1. Hf(SeO4)(OH)2 (Pnma): ML-r2SCAN linear birefringence 0.051